YCu3Sc2S6 (Immm); ML-r2SCAN; mean electron effective mass: 0.80 m_e
Cs2InF5 (P21/c); ML-r2SCAN; mean electron effective mass: 0.61 m_e
Mg5Sb6Rh2F48 (Fmmm); ML-r2SCAN; mean electron effective mass: 20.2 m_e
C3H8BrNPd (P21/c); ML-r2SCAN+rVV10; mean electron effective mass: 3.4 m_e
K2Ca3Tc3H29 (P-1); ML-r2SCAN; mean electron effective mass: 4.7 m_e
Y4MgCdS8 (C2); ML-r2SCAN+rVV10; mean electron effective mass: 0.55 m_e
Na2RbUS4 (P2/m); ML-r2SCAN+rVV10; mean electron effective mass: 7.9 m_e
NbSb3O8 (Pc); ML-r2SCAN; mean electron effective mass: 1.10 m_e
PbClF (P4/nmm); ML-r2SCAN; mean electron effective mass: 0.48 m_e
LiCaSb (P-62m); ML-r2SCAN+rVV10; mean electron effective mass: 0.41 m_e
C22H36V4O12 (P-1); ML-r2SCAN+rVV10; mean electron effective mass: 24.6 m_e
CsGeF5 (Imma); ML-r2SCAN+U; mean electron effective mass: 0.67 m_e
RaHf(PO4)2 (C2/m); ML-r2SCAN; mean electron effective mass: 1.19 m_e
Lu2B4O9 (C2); ML-r2SCAN; mean electron effective mass: 1.46 m_e
Fe12H16Cl2N2Si (P-1); ML-r2SCAN+rVV10; mean electron effective mass: 5.7 m_e
CaGe5Cl12 (C2/m); ML-r2SCAN+rVV10; mean electron effective mass: 0.66 m_e